{"formula": "silver niobium oxide (AgNbO3)", "sg": "C2/m", "xc": "ML-r2SCAN meta-GGA", "formation energy [eV per atom]": -2.07}